Properties predicted by machine learning for possibly hypothetical materials (not calculations)

Sr4HfMn3As8O32 (P2/m), at 300 kelvin by ML-r2SCAN+U => lattice thermal conductivity without isotope scattering 1.41 W/(m K)
Sc3AsS6 (Cmc2_1) by ML-r2SCAN+rVV10 => directionally averaged lattice thermal conductivity κ_l at 300 K for a monoisotopic composition (Peierls–Boltzmann equation, r2SCAN) 1.66 W/(m K)